Every entry in this file is a machine-learned estimate of what the listed functional would return, not a calculated or measured result. Some random noise has been added.

System: a complex of one vacancy and one Be and one S on adjoining lattice sites in Si; functional: ML-estimated HSE06; total neutral-cluster binding energy: 4.7 eV.
ML-estimated HSE06 | the GaIn3V cluster in germanium | cluster binding energy (isolated neutral vacancy and dopants minus the neutral cluster) | about 3.55 eV
Result for a single Cr interstitial trapped by the Sb3V complex in germanium (remark: all defects neutral), ML-estimated HSE06 level, interstitial trapping energy: 2.1 eV.
The table lists the ML-estimated HSE06 binding energy (cost of moving the two defects far apart, all species neutral) for a single Al interstitial paired with Mo substituting for Ge at nearest-neighbour distance in germanium as about 2.1 eV.
ML-estimated HSE06 neutral-pair binding energy (positive when the pair is more stable than its separate neutral parts) for a complex of Y on a host lattice site and Au at an interstitial site at nearest-neighbour separation in Ge (Fd-3m): 2.6 eV.
In the case of a defect pair in SiGe, ordered as zinc blende (the real alloy is random) with one Zr atom in an interstitial position next to a single Sn atom replacing Ge, the pair binding strength (energy by which the neutral pair lies below its separate neutral constituents) from ML-estimated HSE06 is 0.87 eV.
